Surrogate-model predictions for materials that may not exist.

Ti3Ga2C2 in Pm / ML-r2SCAN / shear modulus: 92 GPa
IrZrSe4 in P21/c / ML-r2SCAN / formation energy per atom: -0.9 eV atom⁻¹
monolayer hafnium diselenide/iridium(100) interface / ML-r2SCAN+rVV10 / rigid work of separation: 1.5 J m⁻²
amorphous Si45Ta35Al13Ti7 oxynitride with 36% N / ML-r2SCAN (remark: a learned potential made the glass) / E_form: -2.2 eV atom⁻¹
hexagonal Ag (metallic silver) in P63/mmc, Ni in dilute solid solution / ML-r2SCAN / enthalpy of solution from the pure element: 0.9 eV
orthorhombic La3GaO6 in Cmc21, Ca substitutional on La, in the growth that favours it most / ML-r2SCAN with HSE06 band edges (remark: further charges may be stable) / defect formation energy E^f for a mid-gap Fermi level: 0.0 eV
rhombohedral CaMn(MoO4)2 in R-3 / ML-r2SCAN+U / m_e*: 7 m_e
monolayer hafnium disulfide/vanadium nitride (100) interface / ML-r2SCAN+rVV10 with HSE06 band edges (remark: this method failed a lab check) / n-SBH: 0.3 eV